# Surrogate-model predictions (not calculations)

| Compound | Space group | Method | Absorption threshold for vertical transitions at α = 1 μm⁻¹ [eV] |
|---|---|---|---|
| K₃Re₂NCl₁₀ | I4/mmm, No. 139 | ML-r2SCAN+rVV10 shifted to the HSE06 gap | 2.45 |
| NpCuSiO₆ | Pmc2₁, No. 26 | ML-r2SCAN shifted to the HSE06 gap | 2.66 |
| Zn₂Ti₂CdO₇ | Cmcm, No. 63 | ML-r2SCAN shifted to the HSE06 gap | 4.41 |
| KTl₂MnF₆ | P1̄, No. 2 | ML-r2SCAN+U+rVV10 shifted to the HSE06 gap | 4.23 |
| I₂O₃ | P2₁, No. 4 | ML-r2SCAN+rVV10 shifted to the HSE06 gap | 3.16 |
| Cu₃Al₂VO₆ | C2/m, No. 12 | ML-r2SCAN+U shifted to the HSE06 gap | 2.63 |
| C₆H₁₂F₆Ba₂OZr | P2₁, No. 4 | ML-r2SCAN+rVV10 shifted to the HSE06 gap | 5.86 |
| FrCsK₂Sr₂Ca₂Br₁₂ | P1, No. 1 | ML-r2SCAN+rVV10 shifted to the HSE06 gap | 5.63 |
| Ca₃Zn₄Te₄S₃ | I422, No. 97 | ML-r2SCAN+rVV10 shifted to the HSE06 gap | 2.72 |
| K₂BeTe₂ | Ibam, No. 72 | ML-r2SCAN shifted to the HSE06 gap + spin-orbit coupling | 3.38 |
| BaMgGeTe₄ | Fdd2, No. 43 | ML-r2SCAN+rVV10 shifted to the HSE06 gap | 1.97 |
| Ag₅TeSe₅NO₃ | P1̄, No. 2 | ML-r2SCAN shifted to the HSE06 gap | 1.77 |
| AgIn2RuO6 | R3 | ML-r2SCAN shifted to the HSE06 gap | 1.70 |
| K₄AgBr₅ | I4, No. 79 | ML-r2SCAN+rVV10 shifted to the HSE06 gap | 4.76 |
| Ga₂TeS | P3̄m1, No. 164 | ML-r2SCAN+rVV10 shifted to the HSE06 gap | 1.86 |
| NH₄Ca(HPO₄)F | Pnma, No. 62 | ML-r2SCAN+rVV10 shifted to the HSE06 gap | 7.91 |
| Sr₂CaMgSe₄ | P2/m, No. 10 | ML-r2SCAN+rVV10 shifted to the HSE06 gap | 3.48 |
| C₁₃H₁₃FO₄ | P2₁, No. 4 | ML-r2SCAN+rVV10 shifted to the HSE06 gap | 4.53 |
| Cs2BaW2O8 | C2/c | ML-r2SCAN shifted to the HSE06 gap | 6.51 |
| PbBr3 | C2/m | ML-r2SCAN+rVV10 shifted to the HSE06 gap | 2.74 |
| Ba6Y2V6GeO24 | P2/c | ML-r2SCAN+U shifted to the HSE06 gap | 2.49 |
| Cs₂CrCl₅ | P4/mmm, No. 123 | ML-r2SCAN+U shifted to the HSE06 gap | 3.72 |
| LaNiPuO₆ | P3̄1c, No. 163 | ML-r2SCAN+U shifted to the HSE06 gap | 2.73 |
| Na2Ba6Mn2Rh2O17 | P63/mmc | ML-r2SCAN+U shifted to the HSE06 gap | 1.97 |
| Ta4AlSi10H13Cl2O12 | P21/c | ML-r2SCAN+rVV10 shifted to the HSE06 gap | 2.13 |
| PbV(PO₄)₂ | C2/m, No. 12 | ML-r2SCAN+U shifted to the HSE06 gap | 3.13 |
| Mg₂Nb₃ZnGa₃O₁₅ | P1̄, No. 2 | ML-r2SCAN shifted to the HSE06 gap | 4.94 |
| Na3LaMn3O3(TaO4)3 | P21/c | ML-r2SCAN+U shifted to the HSE06 gap | 2.55 |
| SrCaMnCl₆ | P3̄1c, No. 163 | ML-r2SCAN+rVV10 shifted to the HSE06 gap | 6.04 |
| Na₂Bi₂SeS₃O₁₆ | Pca2₁, No. 29 | ML-r2SCAN shifted to the HSE06 gap | 5.59 |
| Sm₂(ZrN₂)₃ | C2/m, No. 12 | ML-r2SCAN shifted to the HSE06 gap | 1.71 |
| Dy₆MgO₇(SbO₄)₂ | C2, No. 5 | ML-r2SCAN shifted to the HSE06 gap | 4.86 |